Estimated by a model fitted to DFT

compound & symmetry & case & functional & result \\
\hline
SiC & P63mc & mobile interstitial Mo [+3], 4H & ML-predicted r2SCAN & migration barrier 2.9 eV \\
monoclinic HfO2 & - & nearest-neighbor pair of K in place of one Hf atom and K replacing a Hf atom & surrogate HSE06 & binding energy, neutral complex from neutral partners 2.21 eV \\